Approximate values from a learned model (not first-principles results):

We ran ML-r2SCAN+rVV10 on glassy indium tungsten aluminum zinc oxide (W/(In+W+Al+Zn) = 0.29, Al/(In+W+Al+Zn) = 0.25, Zn/(In+W+Al+Zn) = 0.05) (remark: a learned potential made the glass) and found that its formation energy is -2.28 eV/atom. We ran ML-r2SCAN+rVV10 on glassy B:H (26 at.% H, 2.288 g/cc) (remark: a learned potential made the glass) and found that its formation energy is 0.18 eV/atom. When glassy indium tin aluminum oxide (Sn/(In+Sn+Al) = 0.22, Al/(In+Sn+Al) = 0.14) is calculated with ML-r2SCAN+rVV10 (remark: a learned potential made the glass), the formation energy is -1.96 eV/atom. When amorphous Zn48Si30Sn22 oxide is calculated with ML-r2SCAN+rVV10 (remark: a learned potential made the glass), the formation energy is -2.10 eV/atom. When amorphous Sb15Te38S47 is calculated with ML-r2SCAN+rVV10 (remark: a learned potential made the glass), the formation energy is 0.01 eV/atom. We ran ML-r2SCAN+rVV10 on glassy titanium silicon oxide (Ti0.55Si0.45O2) (remark: a learned potential made the glass) and found that its formation energy is -3.12 eV/atom. We ran ML-r2SCAN+rVV10 on amorphous Bi5Se48Te47 (remark: a learned potential made the glass) and found that its formation energy is 0.08 eV/atom. When glassy Zn–Te (38 at.% Zn and 62 at.% Te) is calculated with ML-r2SCAN+rVV10 (remark: a learned potential made the glass), the formation energy is -0.30 eV/atom.